# Learned estimates of DFT results for possibly hypothetical materials (not simulated directly)

[ML-DFT-r2SCAN] MgBe2As2 (space group P-3m1), (11-20) surface: ΔE_F* (r2SCAN) = -1.29 eV
[ML-RPBE] FeCo5Ge4 (110) (space group P4/mmm, no. 123): OH adsorption energy (RPBE) = -0.02 eV
[ML-RPBE] Fe2Co3Pt (11-21) (space group P-62m, no. 189): ΔE_H (RPBE) = -0.44 eV
[ML-RPBE] Ti3HfO8 (100) (space group P2/m, no. 10): ΔE_H (RPBE) = 0.35 eV